Machine-learning estimates for materials that may not exist:

Within ML-r2SCAN+rVV10, amorphous Al40Ti31Ga29 oxide (remark: a learned potential made the glass) is found to have a mass density of 3.96 g/cc.
a-Zn₀.₂₃Mg₀.₁₈Si₀.₅₉ was studied in ML-DFT-r2SCAN (remark: a learned potential made the glass), where its mass density equals 3.54 g/cc.
Within ML-r2SCAN+rVV10, a-Si₀.₅₅Al₀.₁₉Y₀.₁₆P₀.₁O₁.₈₈ (remark: a learned potential made the glass) is found to have a mass density of 2.87 g/cc.
a-Zn₀.₅₂Zr₀.₄₈O₁.₄₈ was studied in ML-r2SCAN+rVV10 (remark: a learned potential made the glass), where its mass density equals 5.55 g/cc.